These calculated values have been blurred a little, so none is exact

| formula | case | theory | result |
|---|---|---|---|
| germanium | H at an interstitial site adjacent to the F interstitial | approximate HSE06 | pair binding energy for a Fermi level at the conduction band's bottom 0.23 eV |
| bixbyite In2O3 | Al at a site normally held by In immediately neighbouring the Mo-on-In substitution | approximate HSE06 | neutral-state association energy 0.34 eV |